Estimated by a model fitted to DFT

Pd$_7$Se$_2$(10$\bar{1}$) (P2$_1$/c) with a MgCu$_2$(100) (Fd$\bar{3}$m) overlayer; ML-predicted r2SCAN+rVV10; interfacial work of separation: 3.12 J m-2
FePt(101) (P4/mmm) with a PdTe$_2$(0001) (P$\bar{3}$m1) overlayer; ML-predicted r2SCAN+rVV10; interfacial work of separation: 1.85 J m-2
Ba$_2$CaWO$_6$(101) (I4/m) with a Ti$_3$AlC$_2$(0001) (P6$_3$/mmc) overlayer; ML-predicted r2SCAN+rVV10 (remark: this method failed a lab check: work of separation); interfacial work of separation: 0.77 J m-2
I4/mcm Ta2B(001) on Fm-3m ScSe(100); ML-predicted r2SCAN+rVV10; interfacial work of separation: 1.9 J m-2
HfRu(111) (Pm$\bar{3}$m) with a Ti$_2$AlN(0001) (P6$_3$/mmc) overlayer; ML-predicted r2SCAN+rVV10; interfacial work of separation: 4.9 J m-2
La(111) (Fm$\bar{3}$m) with a TaB(010) (Cmcm) overlayer; ML-predicted r2SCAN+rVV10; interfacial work of separation: 3.5 J m-2
Ca$_4$As$_2$O(001) (I4/mmm) with a SnS$_2$(0001) (P$\bar{3}$m1) overlayer; ML-predicted r2SCAN+rVV10; interfacial work of separation: 0.67 J m-2
Cu$_2$HgGeS$_4$(001) (I$\bar{4}$2m) with a NiGe(001) (Pnma) overlayer; ML-predicted r2SCAN+rVV10 (remark: this method failed a lab check: work of separation); interfacial work of separation: 1.03 J m-2
C(0001) (P6$_3$/mmc) with a TaIrTe$_4$(001) (Pmn2$_1$) overlayer; ML-predicted r2SCAN+rVV10; interfacial work of separation: 0.3 J m-2
Rh(110) (Fm$\bar{3}$m) with an YMg(110) (Pm$\bar{3}$m) overlayer; ML-predicted r2SCAN+rVV10; interfacial work of separation: 4.36 J m-2
Fm-3m ScSb(100) on Fm-3m Au(111); ML-predicted r2SCAN+rVV10; interfacial work of separation: 1.6 J m-2
Pt$_2$Si(112) (I4/mmm) with a LiPd(10$\bar{1}$0) (P$\bar{6}$m2) overlayer; ML-predicted r2SCAN+rVV10; interfacial work of separation: 3.58 J m-2
I4/m Ti5Se4(100) on P6/mmm LaZn5(11-21); ML-predicted r2SCAN+rVV10; interfacial work of separation: 1.19 J m-2
Pnma La2TiO5(001) on Pnma CaSnO3(001); ML-predicted r2SCAN+rVV10; interfacial work of separation: 1.81 J m-2
Ni$_3$Si(110) (Pm$\bar{3}$m) with a FeNi$_3$(100) (Pm$\bar{3}$m) overlayer; ML-predicted r2SCAN+rVV10; interfacial work of separation: 4.92 J m-2
I41/amd WB(001) on Pm-3n Cr3Si(100); ML-predicted r2SCAN+rVV10; interfacial work of separation: 5.43 J m-2
Th(111) (Fm$\bar{3}$m) with a TiSi(110) (Pnma) overlayer; ML-predicted r2SCAN+rVV10; interfacial work of separation: 2.54 J m-2
YCu$_5$(10$\bar{1}$0) (P6/mmm) with a FeSn(20$\bar{2}$1) (P6/mmm) overlayer; ML-predicted r2SCAN+rVV10; interfacial work of separation: 2.31 J m-2
AlP(100) (F$\bar{4}$3m) with a Bi$_2$SiO$_5$(100) (Cmc2$_1$) overlayer; ML-predicted r2SCAN+rVV10; interfacial work of separation: 2.92 J m-2
P21/c HfO2(10-1) on P42/mnm GeO2(101); ML-predicted r2SCAN+rVV10; interfacial work of separation: 1.8 J m-2
BaCu$_2$O$_2$(100) (I4$_1$/amd) with a ScAl$_3$(111) (Pm$\bar{3}$m) overlayer; ML-predicted r2SCAN+rVV10 (remark: this method failed a lab check: work of separation); interfacial work of separation: 1.61 J m-2
BaTiO$_3$(110) (P4mm) with a BaTe$_3$(100) (P$\bar{4}$2$_1$m) overlayer; ML-predicted r2SCAN+rVV10; interfacial work of separation: 0.33 J m-2
NbAs(001) (I4$_1$md) with a BaAg$_5$(11$\bar{2}$1) (P6/mmm) overlayer; ML-predicted r2SCAN+rVV10; interfacial work of separation: 2.35 J m-2
CuNbO$_3$(110) (C2/m) with a Co(10$\bar{1}$0) (P6$_3$/mmc) overlayer; ML-predicted r2SCAN+rVV10 (remark: this method failed a lab check: work of separation); interfacial work of separation: 1.52 J m-2
Ba$_3$Nb$_2$O$_8$(0001) (R$\bar{3}$m) with an Au(110) (Fm$\bar{3}$m) overlayer; ML-predicted r2SCAN+rVV10 (remark: this method failed a lab check: work of separation); interfacial work of separation: 0.5 J m-2
CaSO$_4$(001) (Cmcm) with a ZrH$_2$(101) (I4/mmm) overlayer; ML-predicted r2SCAN+rVV10 (remark: this method failed a lab check: work of separation); interfacial work of separation: 0.44 J m-2
Ga(111) (Cmce) with a TbHg(110) (Pm$\bar{3}$m) overlayer; ML-predicted r2SCAN+rVV10; interfacial work of separation: 2.05 J m-2
La$_2$BiO$_2$(101) (I4/mmm) with a C(0001) (P6$_3$/mmc) overlayer; ML-predicted r2SCAN+rVV10; interfacial work of separation: 0.44 J m-2
NbAs$_2$(001) (C2/m) with a W$_5$Si$_3$(110) (I4/mcm) overlayer; ML-predicted r2SCAN+rVV10; interfacial work of separation: 3.7 J m-2
TmAu(111) (Pm$\bar{3}$m) with a TiAl(101) (P4/mmm) overlayer; ML-predicted r2SCAN+rVV10; interfacial work of separation: 2.69 J m-2
Pd(111) on TiSi2(010) (C49 structure); ML-predicted r2SCAN+rVV10 (remark: this method has passed no lab check, and failed one on pairs that react); interfacial work of separation: 4.58 J m-2
GeTe(11$\bar{2}$0) (R3m) with a Zn$_2$SnO$_4$(010) (Imma) [spinel (110)] overlayer; ML-predicted r2SCAN+rVV10; interfacial work of separation: 1.46 J m-2